{"formula": "Sc3Ti3Re4B4", "sg": "Fdd2", "xc": "ML-r²SCAN", "cohesive energy E_c [eV/atom]": 6.42}
{"formula": "HfV2Co", "sg": "Cm", "xc": "ML-r²SCAN", "mean atomic volume [Å^3/atom]": 14.7}